Machine-learning estimates for real and hypothetical materials (not simulated directly):

- Cs$_{2}$Li$_{2}$GeS$_{4}$(1$\bar{1}$0) surface (space group P$\bar{1}$, No. 2), from the bulk band edges: ML-DFT-r2SCAN ionization potential 4.43 eV
- non-crystalline Zr$_{0.78}$Ti$_{0.22}$O$_{2}$: ML-r²SCAN+rVV10 (remark: a learned potential made the glass) mass density (ρ) 5.21 g cm⁻³
- SrCoTl$_{2}$(112) surface (space group Cmcm, No. 63): ML-DFT-r2SCAN surface energy 0.57 J m-2
- non-crystalline In$_{0.76}$Si$_{0.13}$Zn$_{0.11}$O$_{1.51}$: ML-r²SCAN+rVV10 (remark: a learned potential made the glass) mass density (ρ) 6.22 g cm⁻³
- single-layer ZrSe$_{2}$/TiC(100) interface: ML-r²SCAN+rVV10 with HSE06 band edges (remark: this method failed a lab check) φ$_{Bn}$ 0.25 eV
- Ba$_{2}$GeS$_{2}$Se$_{2}$ (space group P2$_{1}$/m, No. 11), N$_{S}$: ML-r²SCAN+rVV10 with HSE06 band edges (remark: further charges may be stable) trap level E$_{t}$ − E$_{v}$ (0/−) 1.10 eV
- ScNb$_{6}$Ge$_{6}$ (space group Amm2, No. 38), one niobium and one germanium atom with their lattice sites swapped, charge: 0: ML-DFT-r2SCAN energy required to interchange two atoms on nearby lattice sites 3.30 eV
- Al3BiO6 (space group P63/m, no. 176): ML-DD-r²SCANH estimated band gap 5.28 eV
- Hf$_{2}$Zn$_{3}$ (space group I4/mmm, No. 139): ML-DFT-r2SCAN intrinsic resistivity at 300 K 25.3 micro-ohm cm
- KCuPO$_{4}$ (space group C2, No. 5): ML-DFT-r2SCAN estimated band gap 1.42 eV
- Cs$_{6}$Te$_{2}$S (space group P31m, No. 157): ML-r²SCAN+rVV10 (remark: without LO-TO splitting) maximum zone-center phonon frequency (no LO-TO splitting) 153 cm⁻¹
- Al$_{4}$SbAs$_{3}$ (space group P$\bar{4}$3m, No. 215), C$_{Sb}$: ML-DD-RSH-CAM (remark: further charges may be stable) trap level E$_{t}$ − E$_{v}$ (0/−) 0.07 eV
- C$_{5}$H$_{6}$N$_{2}$(110) surface (space group P2$_{1}$2$_{1}$2$_{1}$, No. 19): ML-DFT-r2SCAN ionization potential 5.52 eV
- YbCdGe(10$\bar{1}$0) surface (space group P$\bar{6}$2m, No. 189): ML-DFT-r2SCAN electron work function 3.39 eV
- Sr$_{3}$Ca$_{21}$Si$_{8}$Sb$_{4}$ (space group R3m, No. 160): ML-DFT-r2SCAN B$_{0}$ 37.1 GPa
- Ca$_{2}$ZnBi$_{2}$ (space group Cmc2$_{1}$, No. 36), one zinc and one calcium atom with their lattice sites swapped, charge: 0: ML-DFT-r2SCAN energy required to interchange two atoms on nearby lattice sites 2.21 eV